Surrogate-model predictions

Calculations on the scandium–sodium complex (Sc_Zr–Na_i) in ZrSiO4 [I41/amd] with ML-estimated DFT-HSE06 (remark: shallow levels aren't counted) yield a donor level (0/+1) above Ev of 0.17 eV.

With estimated DFT-HSE06, we obtain for Mg on In's site next to interstitial N in bixbyite In2O3 [Ia-3] (remark: shallow levels aren't counted) a donor level (0/+1) above Ev of 1.9 eV.

With surrogate DFT-HSE06, we obtain for the strontium–strontium complex (Sr_Hf–Sr_Zr) in ordered Hf0.5Zr0.5O2 [Pc] (alloy with ordered site occupancy) (remark: shallow levels aren't counted) a transition level (-2/0) above Ev of 1.38 eV.

Calculations on the chlorine–strontium complex (Cl_N–Sr_B) in BN [F-43m] with surrogate DFT-HSE06 (remark: shallow levels aren't counted) yield a donor level (0/+1) above Ev of 5.37 eV.

With ML-predicted DFT-HSE06, we obtain for the carbon–oxygen complex (C_Al–O_N) in AlN (remark: shallow levels aren't counted) a donor level (0/+1) above Ev of 3.31 eV.

Calculations on In on Hf's site next to interstitial N in monoclinic HfO2 [P21/c] with ML-predicted DFT-HSE06 (remark: shallow levels aren't counted) yield a double donor level (+1/+2) above Ev of 1.36 eV.

With surrogate DFT-HSE06, we obtain for Cl on S's site next to Ni on Zn's site in zinc-blende ZnS [F-43m] (remark: shallow levels aren't counted) a donor level (0/+1) above Ev of 1.69 eV.

Calculations on the manganese–nickel complex (Mn_i–Ni_i) in Si with ML-DFT-HSE06 (remark: shallow levels aren't counted) yield a donor level (0/+1) above Ev of 0.94 eV.

Calculations on C on Si's site next to Fe on Si's site in α-quartz SiO2 [P3221] with ML-estimated DFT-HSE06 (remark: shallow levels aren't counted) yield a donor level (0/+1) above Ev of 0.99 eV.

Calculations on the lithium–copper complex (Li_Si–Cu_i) in sinoite (Si2N2O) with estimated DFT-HSE06 (remark: shallow levels aren't counted) yield an acceptor level (-1/0) above Ev of 1.94 eV.

Calculations on C on Ga's site next to Ca on Ga's site in wurtzite GaN [P63mc] with surrogate DFT-HSE06 (remark: shallow levels aren't counted) yield a donor level (0/+1) above Ev of 0.83 eV.

With estimated DFT-HSE06, we obtain for C on Si's site next to Sn on Si's site in beta-Si3N4 [P63/m] (remark: shallow levels aren't counted) a transition level (-2/0) above Ev of 3.95 eV.

With ML-predicted DFT-HSE06, we obtain for the boron–fluorine complex (B_Sc–F_O) in cubic Sc2O3 (remark: shallow levels aren't counted) a double donor level (+1/+2) above Ev of 0.48 eV.

Calculations on the sodium–beryllium complex (Na_Ge–Be_i) in rutile GeO2 with ML-estimated DFT-HSE06 (remark: shallow levels aren't counted) yield an acceptor level (-1/0) above Ev of 1.11 eV.

With ML-estimated DFT-HSE06, we obtain for the tantalum–iron complex (Ta_Ga–Fe_i) in CuAu-I ordered In0.5Ga0.5As [P-4m2] (alloy with ordered site occupancy) (remark: shallow levels aren't counted) a donor level (0/+1) above Ev of 0.6 eV.

Calculations on In on Sn's site next to Mg on Sn's site in rutile SnO2 [P42/mnm] with estimated DFT-HSE06 (remark: shallow levels aren't counted) yield a triple acceptor level (-3/-2) above Ev of 1.96 eV.